# Values estimated by a neural network for known or invented materials (not first-principles results)

[ML-DFT-HSE06] Tl2W2O7 (P2_1/c): birefringence δ = 0.117
[ML-DFT-r2SCAN] La9Y6Ti2Co15B (P4/mbm): charge-current spin polarization P_j = 15 %
[ML-DFT-r2SCAN] Sr2Lu2O5 (P2_1/m), at 300 K: lattice thermal conductivity at a grain size of 100 nm = 3.22 W/m-K
[ML-r2SCAN+rVV10] Cu3Bi2 (C2/c): Re ε_r at 633 nm wavelength = -6.8